Estimated by a model fitted to DFT

We ran estimated r²SCAN+rVV10 on the Ti-terminated 211 MAX-type Ti2GaC (0001)/TiAl (101) interface (remark: this method has passed no lab check, and failed one on pairs that react) and found that its work of separation is 4.03 J m-2.
We ran estimated r²SCAN+rVV10 on orthorhombic ZrPtGe (100)/cubic CdF2 (110) (remark: this method failed a lab check: work of separation) and found that its work of separation is 2.94 J m-2.
We ran estimated r²SCAN+rVV10 on Fd-3m LuRh2(111) on Pnma MoO3(100) (remark: this method failed a lab check: work of separation) and found that its work of separation is 3.56 J m-2.
We ran estimated r²SCAN+rVV10 on tetragonal Sn (110)/β-DyH2 (111) and found that its work of separation is 1.3 J m-2.
When cubic antiperovskite Ca3PN (110)/cubic Ag2MoO4 (110) is calculated with estimated r²SCAN+rVV10, the work of separation is 2.22 J m-2.
We ran estimated r²SCAN+rVV10 on MgCu2-type YNi2 (100)/tetragonal WSi2 (001) and found that its work of separation is 3.93 J m-2.
When C49 ZrSi2 (010)/rhombohedral CaCN2 (01-12) is calculated with estimated r²SCAN+rVV10 (remark: this method failed a lab check: work of separation), the work of separation is 1.45 J m-2.
When TaN (11-20) (P-6m2)/monoclinic LaTaO4 (001) is calculated with estimated r²SCAN+rVV10 (remark: this method failed a lab check: work of separation), the work of separation is 1.72 J m-2.
We ran estimated r²SCAN+rVV10 on the rutile-type RuO2 (100)/Ba (110) interface (remark: this method has passed no lab check, and failed one on pairs that react) and found that its work of separation is 3.25 J m-2.
When P63/mmc SrIn2P2(0001) on Fm-3m K2Se(111) is calculated with estimated r²SCAN+rVV10, the work of separation is 0.43 J m-2.
We ran estimated r²SCAN+rVV10 on Ta(110) on Y2Si2O7(110) (thortveitite structure) (remark: this method failed a lab check: a work of adhesion's change between two substrates) and found that its work of separation is 1.64 J m-2.
When pyrochlore Gd2Sn2O7 (110)/orthorhombic inverse perovskite Sr3SiO (100) is calculated with estimated r²SCAN+rVV10, the work of separation is 1.29 J m-2.